{"formula": "Cu2CdGeSe4 (copper cadmium germanium selenide)", "sg": "I-42m", "case": "copper vacancy", "xc": "ML-r2SCAN with HSE06 band edges", "remark": "further charges may be stable", "(0/-) level relative to the valence band maximum [eV]": 0.0}
{"formula": "ordered Mg0.5Cd0.5BeGeP4", "sg": "R3m", "xc": "ML-evGW0", "estimated E_gap [eV]": 1.1}
{"formula": "ordered SnSe0.5S0.5", "sg": "P2_1/m", "xc": "ML-optB86b-vdW", "ΔE_f [eV/atom]": -0.5}
{"formula": "LiAgAu2Ti2O6", "sg": "Cmcm", "case": "(131) surface", "xc": "ML-r²SCAN", "surface energy γ [J/m2]": 0.8}
{"formula": "TiC/α-Ga2O3(0001) Schottky contact", "xc": "ML-r2SCAN with HSE06 band edges", "remark": "this method failed a lab check", "n-type barrier height [eV]": -0.1}
{"formula": "Si7B12", "sg": "R-3", "xc": "ML-r2SCAN+rVV10", "bulk modulus [GPa]": 160}
{"formula": "amorphous Ti61P28Zr11 oxide", "xc": "ML-r2SCAN+rVV10", "remark": "a learned potential made the glass", "Young's modulus [GPa]": 90}
{"formula": "ordered Ge0.3Sn0.7O2", "sg": "Cmmm", "case": "aluminum-for-germanium substitution", "xc": "ML-r2SCAN with HSE06 band edges", "remark": "further charges may be stable", "(0/-) level relative to the valence band maximum [eV]": 0.9}
{"formula": "ErBO3 (erbium orthoborate)", "sg": "Pnma", "case": "(101) slab", "xc": "ML-r²SCAN", "remark": "4f levels left out", "ionization potential [eV]": 6.3}
{"formula": "KCaTiCl6", "sg": "C2/c", "case": "at a temperature of 300 K", "xc": "ML-r2SCAN+U+rVV10", "lattice thermal conductivity without isotope scattering [W/m-K]": 0.8}
{"formula": "Pr2GdAl18Rh3", "sg": "F222", "case": "(310) slab", "xc": "ML-r²SCAN", "surface energy γ [J/m2]": 1.4}
{"formula": "Pb(111) on HfN(001) (rock salt structure)", "xc": "ML-r2SCAN+rVV10", "remark": "this method failed a lab check", "interface separation energy [J/m2]": 1.5}